Machine-learning estimates, not calculations

When hexagonal Be(0001)/cubic Fe4N(100) is calculated with estimated r2SCAN+rVV10, the work per unit area to separate the interface into two free surfaces is 4.2 J/m2.
We ran estimated r2SCAN+rVV10 on P6/mmm YGa2(10-11) on Ibam Na3AgO2(001) (remark: this method failed a lab check: work of separation) and found that its work per unit area to separate the interface into two free surfaces is 1 J/m2.
When hexagonal Zr5Si3(10-10)/cubic Ir(100) is calculated with estimated r2SCAN+rVV10, the work per unit area to separate the interface into two free surfaces is 6.2 J/m2.
We ran estimated r2SCAN+rVV10 on Pnnm FeSe2(010) on Fm-3m Tl2PtCl6(110) and found that its work per unit area to separate the interface into two free surfaces is 0.6 J/m2.